Machine-learning estimates.

Compound	Space group	Method	Energy of the lowest-lying plasmon [eV]
Hf2Co2Pd	P4/mbm	ML-r2SCAN meta-GGA	14.1
BaF2MgCu	P4/mmm	ML-r2SCAN meta-GGA	1.9
Pd2S3	C2/m	ML-r2SCAN meta-GGA	19.8
Sr2AgAl4Ga3	P-4m2	ML-r2SCAN meta-GGA	12.8
Ba2MgPt4As3	Cmcm	ML-r2SCAN meta-GGA	12.5
ScZr2Ga2	Pmmm	ML-r2SCAN meta-GGA	15.5
La2AgIn	Pmm2	ML-r2SCAN meta-GGA	11.1
Ca8Al3Pt3Au9O	Cccm	ML-r2SCAN meta-GGA	10.3
Pd2Pt2Cu	Immm	ML-r2SCAN meta-GGA	22.8
AlZrCuAu	F-43m	ML-r2SCAN meta-GGA	14.3
Ca2Ni4Ga3Ge	P-4m2	ML-r2SCAN meta-GGA	13.7
Sr4YS5	I4/m	ML-r²SCAN+rVV10	1.7
Nb6ReRu6Rh	C2/m	ML-r2SCAN meta-GGA	11.4
ScCu3Si2	Immm	ML-r2SCAN meta-GGA	16.9
CaZn2Si2	Cm	ML-r2SCAN meta-GGA	14.4
Y2IrAl	P21/m	ML-r2SCAN meta-GGA	13.7
TaTi3Zn5Rh	Cmmm	ML-r2SCAN meta-GGA	15.2
Ca2Ag3Zn5	P-4m2	ML-r2SCAN meta-GGA	9.8
BaSr2Yb4	Immm	ML-r2SCAN meta-GGA	6.9
Cs6CN3F2	P-42m	ML-r2SCAN meta-GGA	1.9
Rh4SiAs3	Pm	ML-r2SCAN meta-GGA	21.7
Hg3Fe3Sb2	R3	ML-r2SCAN meta-GGA	13.7
Mo2SbS2	P21/m	ML-r2SCAN meta-GGA	21.7
MgIn8	I4/mmm	ML-r2SCAN meta-GGA	11.3